# Predictions of a model fitted to DFT for materials that may not exist

[ML-DFT (r2SCAN)] BaGeP2O8 (C2/m): C11 = 147 GPa
[ML-DFT (r2SCAN)] Pd-Mg-In compound Pd3MgIn4 (P4/mmm): C11 = 123 GPa
[ML-DFT (r2SCAN)] La-Y-Mg compound La5YMg2 (I4/mmm): C11 = 47 GPa
[ML-DFT (r2SCAN)] Ti8IrAl2 (Immm): C11 = 202 GPa
[ML-DFT (r2SCAN)] TaFeCo4Ni5Pd5 (Amm2): C11 = 293 GPa
[ML-DFT (r2SCAN)] Pd-Tl compound Pd3Tl (Fm-3m): C11 = 176 GPa
[ML-DFT (r2SCAN)] La3Au5Pt6 (Immm): C11 = 195 GPa
[ML-DFT (r2SCAN)] strontium rhodium iridium oxide (Sr8Rh3IrO16) (I-4): C11 = 213 GPa